Estimates only: a machine-learned model predicted what each named method would give, and no value below is a calculation or measurement. Some random noise has been added.

Applied to Tl (0001) on B-terminated TaB2 (0001) with fluorine at 6.7 atoms per nm² between them (remark: not checked against measurements), surrogate DFT-r2SCAN gives the relaxed separation work as 0.42 J/m^2.
Note that the surrogate DFT-r2SCAN relaxed adhesion energy (work per area to split the interface, minimized over which surface keeps the impurity) for an overlayer of W (110) on polar orthorhombic hafnia-type ZrO2 (110) with a sheet density of 1.3e15 chlorine atoms per cm² at the buried interface (remark: not checked against measurements) is 0.6 J/m^2.
The predicted interfacial work of separation for the interface between Ca (001) and ReB2 (11-20) containing a sheet density of 2.7e14 chlorine atoms per cm² (remark: not checked against measurements), using surrogate DFT-r2SCAN, is 2.22 J/m^2.
Our surrogate r2SCAN+rVV10 estimate of the relaxed adhesion energy (work per area to split the interface, minimized over which surface keeps the impurity) for the Nb (110)/baddeleyite-type HfO2 (-111) stack with fluorine impurities at 4.6e14 cm⁻² between the layers (remark: this method failed a lab check: a work of adhesion's change between two substrates) is 1.4 J/m^2.
In this work, the impurity-modified work of separation for an interface holding 8.0e14 atoms/cm² of sulfur between Cu3Au (111) and C49-type TiSi2 (111) (remark: not checked against measurements) at the surrogate DFT-r2SCAN level is about 0.8 J/m^2.
Our surrogate r2SCAN+rVV10 estimate of the relaxed adhesion energy (work per area to split the interface, minimized over which surface keeps the impurity) for a film of Sc (0001) on B-terminated ZrB2 (0001) with phosphorus at a coverage of 1 ML at the interface (remark: this method has passed no lab check, and failed one on pairs that react) is 0.6 J/m^2.
Evaluating the work of separation (relaxed, with the impurity staying on whichever surface gives the lower energy) for polar orthorhombic hafnia-type ZrO2 (210) covered first with chlorine at an areal density of 7.8 nm^-2 and then with Mo (110) (remark: not checked against measurements) with surrogate DFT-r2SCAN gives 0.0 J/m^2.
For a system consisting of the Cd (0001)/CoSi (110) stack with an amount of zirconium equivalent to 1/4 ML between the layers (remark: this method has passed no lab check, and failed one on pairs that react), the surrogate r2SCAN+rVV10 relaxed work of adhesion is 1.61 J/m^2.
As for a film of Sn (100) on ε-TaN-type TaN (11-20) with an amount of boron equivalent to 0.58 ML at the interface (remark: this method has passed no lab check, and failed one on pairs that react), the relaxed separation work (lower of the values for leaving the impurity on the film or on the substrate) with surrogate r2SCAN+rVV10 comes out at about 1.34 J/m^2.
Surrogate DFT-r2SCAN puts the relaxed separation work for the interface between Ag (001) and Sc2O3 (110) containing fluorine at a dose of 5.9e14 cm^-2 (remark: not checked against measurements) at about 1.3 J/m^2.
We report the surrogate r2SCAN+rVV10 work of separation after relaxation for Sn (100)/Mo2B (101) with 6.6e14 sulfur atoms per square centimetre between film and substrate (remark: this method has passed no lab check, and failed one on pairs that react) as 0.5 J/m^2.
For the Pb (111)-on-B-terminated VB2 (0001) interface carrying 11.5 atoms/nm² of oxygen (remark: this method has passed no lab check, and failed one on pairs that react), the film-substrate work of separation (including relaxation, with the impurity remaining on the surface where it is more stable) at the surrogate r2SCAN+rVV10 level of theory is 1.15 J/m^2.
At the surrogate r2SCAN+rVV10 level, the relaxed interfacial work of separation for a layer of W (110) on a substrate of MoSi2 (101) with an amount of oxygen equivalent to 1.00 ML sandwiched between them (remark: this method has passed no lab check, and failed one on pairs that react) is about 1.6 J/m^2.
The short answer is that the surrogate r2SCAN+rVV10 work of separation (relaxed separated slabs minus the joined interface, per unit area, with the impurity on its preferred side) for an interface holding 0.69 ML of silicon between Pt (001) and IrO2 (110) (remark: this method has passed no lab check, and failed one on pairs that react) is about 4.04 J/m^2.
